* TlPF6 (P63/mmc), at T = 300 K: ML-r²SCAN+rVV10 percentage contribution of tunneling to thermal conductivity 21.7